ML-r2SCAN meta-GGA gives Zr4SiC2 (P63/mmc) an ωp of 3.55 eV.